Approximate values: calculated results with some random noise added.

Estimated metastable (1+/0) thermodynamic transition level above the valence band edge for the Cd$_{\mathrm{In}}$-Cd$_{\mathrm{In}}$ complex in cubic indium phosphide (F-43m) (remark: the host may rearrange around Cd_In–Cd_In(+1); the host may rearrange around Cd_In–Cd_In(0)) (approximate HSE06 hybrid DFT): 0.2 eV.
This section concerns a substitutional Ge impurity (Ga or In site) at the In$_{0.5}$Ga$_{0.5}$P/GaAs(001) interface (0.78×10¹⁴/cm²), whose segregation energy E$_{seg}$ from the In$_{0.5}$Ga$_{0.5}$P interior in approximate r2SCAN meta-GGA is -0.13 eV.
At the approximate r²SCAN+rVV10 with HSE06 band edges level, the conduction band offset (Mo$_{0.25}$W$_{0.75}$Se$_2$ relative to MoSeS) for Mo$_x$W$_{1-x}$Se$_2$ (x = 0.25)/MoSeS bilayer is about 0.81 eV.
Question: For the Si$_{\mathrm{Ga}}$-Ca$_{\mathrm{Ga}}$ complex in β-gallium oxide (C2/m), what is the binding energy (Ca$_{\mathrm{Ga}}^{0}$ + Si$_{\mathrm{Ga}}^{1+}$ → (Ca$_{\mathrm{Ga}}$–Si$_{\mathrm{Ga}}$)$^{1+}$, isolated defects minus complex) in approximate HSE06 hybrid DFT? Answer: -0.07 eV.
The approximate HSE06 + spin-orbit coupling value of the conduction band offset (Al$_{0.8125}$Ga$_{0.1875}$As$_{0.0625}$Sb$_{0.9375}$ relative to In$_{0.0625}$Ga$_{0.9375}$Sb) for In0.0625Ga0.9375Sb/Al0.8125Ga0.1875As0.0625Sb0.9375 on Al0.625Ga0.375Sb(001) is about 0.46 eV.
Estimated binding energy (Hf$_{\mathrm{La}}^{1+}$ + Si$_{\mathrm{La}}^{1+}$ → (Hf$_{\mathrm{La}}$–Si$_{\mathrm{La}}$)$^{2+}$, isolated defects minus complex) for the Si$_{\mathrm{La}}$-Hf$_{\mathrm{La}}$ complex in hexagonal lanthanum oxide (P-3m1) (approximate r2SCAN meta-GGA): about 0.74 eV.
For the band offset shift (Al$_{0.25}$Ga$_{0.75}$As − GaAs) for substitutional Sb on the As site at the Al$_{0.25}$Ga$_{0.75}$As/GaAs(001) interface (1.56×10¹⁴/cm²), the approximate HSE06 hybrid DFT value is -0.02 eV.
The approximate r²SCAN with HSE06 band edges functional places the Schottky barrier height for holes for a Zr$_5$Ge$_3$/AlGaAs$_2$(110) Schottky contact (remark: this method failed its lab check) at about 0.92 eV.
The entry for the Si$_{\mathrm{Al}}$-Si$_{\mathrm{Al}}$ complex in B3 aluminum arsenide records the approximate HSE06 hybrid DFT (2+/0) thermodynamic transition level below the conduction band edge as -0.1 eV.
Q: What is the approximate HSE06 hybrid DFT metastable (2-/3-) thermodynamic transition level above the valence band edge for the Ge$_{\mathrm{Al}}$ defect in α-alumina (R-3c) (remark: some electrons of Ge_Al(-3) may be the host's own)? A: 7.93 eV.
